Compound	Symmetry	System	Theory	Remark	Result
Bi (0001) contact to HfSe₂ monolayer	-	-	ML-r2SCAN+rVV10 with HSE06 band edges	this method failed a lab check	Schottky barrier to the conduction band 0.19 eV
Rh₂Nb₃Ti₂Ta₅	No. 31	-	ML-r2SCAN	-	estimated Eg 0.00 eV
ZrCu5 on Ge(110)	-	-	ML-r2SCAN with HSE06 band edges	this method failed a lab check	Schottky barrier to the conduction band 0.43 eV
AlAs0.6875P0.3125/AlP0.9375Sb0.0625 on AlAs0.4375P0.5625(001)	-	-	ML-HSE06 + spin-orbit coupling	this method failed a lab check	CBM of AlP₀.₉₃₇₅Sb₀.₀₆₂₅ relative to AlAs₀.₆₈₇₅P₀.₃₁₂₅ -0.20 eV
K0.5Ag0.5TaO3/Ca0.5Pb0.5SnO3 on KTa0.25Sb0.75O3(001)	-	-	an ML model of a dielectric-dependent hybrid + spin-orbit coupling	this method failed a lab check	VBM of K₀.₅Ag₀.₅TaO₃ relative to Ca₀.₅Pb₀.₅SnO₃ -0.58 eV
BeRaF₄	No. 14	-	ML-r2SCAN	-	conduction-band effective mass 0.51 m₀
Mo₃SrO₁₀	No. 15	-	ML-r2SCAN	-	ion-clamped dielectric constant 4.15
hexagonal CdSe (112̄0) on a MgO (100) substrate	-	-	ML-r2SCAN+rVV10 with HSE06 band edges	-	VBM of CdSe relative to MgO 0.88 eV
GaAs/Al₀.₅Ga₀.₅As₀.₇₅P₀.₂₅ grown on In₀.₁₂₅Ga₀.₈₇₅As(001)	-	-	ML-HSE06 + spin-orbit coupling	this method failed a lab check	CBM of Al₀.₅Ga₀.₅As₀.₇₅P₀.₂₅ relative to GaAs 0.26 eV
Cu₃Se₂	No. 155	-	ML-r2SCAN	-	bulk elastic modulus 79 GPa
BeRbSbTe₃	No. 11	Te and Sb on each other's sites, charge: 0	ML-r2SCAN+rVV10	-	formation energy of a close antisite pair 2.06 eV
tantalum diboride	No. 141	-	ML-LDA	-	estimated Eg 0.00 eV